Surrogate-model predictions for real and hypothetical materials (not calculations):

Ca2CoPoO6 (010) surface (P2_1/c) by ML-r2SCAN+U -> surface energy σ 1.04 J m-2